Rough figures, taken from calculations and perturbed at random

* monoclinic HfO2 (P2_1/c), S-N pair (S_O–N_O): approximate HSE06 (remark: a level of N_O–S_O may be missing) transition level above valence band (+1/-1) 3.08 eV